ML-DFT (r2SCAN) predicts that Hf₃In₁₄B₃Ir₁₀Rh₆ in P6₂22 has a resistivity–mean free path product along the worst axis of 48.6 ×10⁻¹⁶ Ω m².

ML-DFT (r2SCAN) predicts that Zr3Al2V6Fe2Ir in P3m1 has a position of the reflectivity dip of 476 nm.

ML-HSE06+SOC gives In0.3125Ga0.6875As/Si0.0625Ge0.9375 on Si0.75Ge0.25(110) an estimated Eg(In₀.₃₁₂₅Ga₀.₆₈₇₅As) of 0.67 eV.

ML-r2SCAN+rVV10 predicts that BaCo₄Sb₂O₁₂ in Cmcm has an estimated logarithmic volume derivative of the minimum direct bandgap of -1.06 eV.

ML-r2SCAN+U gives SnLa₂TeO₈ in Cmmm a Poisson ratio of 0.326.

ML-r2SCAN shifted to the HSE06 gap gives Ca(OH)Br in C2/m a real part of the complex refractive index at 589 nm of 1.73.

ML-r2SCAN+SOC gives SrInAlSe₄ in P2₁/m a spin-splitting coefficient αVB of 0.0000 eV Å.

ML-DFT (r2SCAN) gives VMo8H16W7 in Pmc21 a density ρ of 11.7 g cm⁻³.

ML-DFT (r2SCAN) gives CaCuSi₂ in P2₁/m an elastic stiffness constant C44 of 65.2 GPa.

ML-DFT (r2SCAN) gives the (001) surface of Al2Ga4S7 in Pbca (from the bulk band edges) a conduction band minimum below the vacuum level of 3.78 eV.

ML-r2SCAN with HSE06 band edges gives Cl_S in Cu₂CdSnSe₂S₂ in C2 (in the growth that favours it most) (remark: further charges may be stable) an E_form at the VBM (q = 0) of 1.04 eV.

ML-r2SCAN+rVV10 predicts that I41/amd Sn(110) on Pn-3m SiC2N4(100) has a shortest distance across the interface of 2.18 Å.

ML-DFT (r2SCAN) predicts that Sc₅Ni₄Ga in P4/mmm has a solar energy absorption of an opaque layer of 43.2 %.

ML-r2SCAN+rVV10 predicts that CaCl₂ (010) covered by NiSi₂ (111) has a shortest distance across the interface of 2.35 Å.

ML-r2SCAN shifted to the HSE06 gap gives Mg₂P₃Br in C2/c a long-wavelength Δn of 0.122.

ML-r2SCAN+U and HSE06 gives V₅Ga₃Fe₈O₂₄ in Pm a highest longitudinal piezoelectric coefficient g of 14 mV m/N.

ML-DFT (r2SCAN) predicts that Hg₁₁In₄As₄Br₁₆ in C2/m has a non-SOC r2SCAN band gap of 1.58 eV.

ML-r2SCAN+U gives BaCaPu₂F₁₂ in P2₁ a density ρ of 5.80 g cm⁻³.

ML-DFT (r2SCAN) gives SrIrPt2Al4 in R-3m a position of the reflectivity dip of 410 nm.

ML-DFT (r2SCAN) gives LiAuAl₂ in Cmcm an elastic stiffness constant C13 of 62 GPa.

ML-r2SCAN+U predicts that Ag₂CrSe₃ in Cmcm has a magnitude of the spin polarization at the Fermi level of 26.8 %.

ML-DFT (r2SCAN) predicts that AlInSi₄Ir₃ in Imm2 has a density of states at the Fermi energy of 0.263 per eV per atom.

ML-r2SCANh predicts that Te₁₅SeO₄₈ in R-3 has a net spin moment of 0.000 μ_B/atom.

ML-DFT (r2SCAN) predicts that a (100)-oriented surface of Pt₂ScSn in Fm-3m has a direction-averaged surface stress (tensile positive) of 1.55 N/m.

ML-r2SCAN shifted to the HSE06 gap gives Fr₂KHfOF₅ in I4mm a refractive index along the c axis at 589 nm of 1.63.

ML-r2SCAN shifted to the HSE06 gap+SOC gives C12H28Br12Co6Sb4Pb in P-3 an ordinary index no at 589 nm (E ⊥ c) of 2.24.

ML-DFT (r2SCAN) gives Ta₃Te₆P₆SeS₁₈ in R3 an elastic stiffness constant C13 of 9 GPa.

ML-r2SCAN+rVV10 shifted to the HSE06 gap predicts that AgPbPS₄ in Pnma has a refractive index in the long-wavelength limit of 2.60.

ML-DFT (r2SCAN) gives Ba3Sn2ZrO9 in P-3m1 a hole polaron effective mass of 5.3 m_e.

ML-r2SCAN+U gives Ba₄Pu₄AsP₇O₃₂ in C2/m a gap to the next-higher conduction band in the same spin channel of 0.02 eV.

ML-DFT (r2SCAN) predicts that La₂Ni₄MgSn₃ in P-4m2 has a resistivity–mean free path product along the worst axis of 26.0 ×10⁻¹⁶ Ω m².

ML-r2SCAN+rVV10 predicts that K₄Re₂I₅Br₂Cl₅ in R3m has a Curie–Weiss θ of -126 K.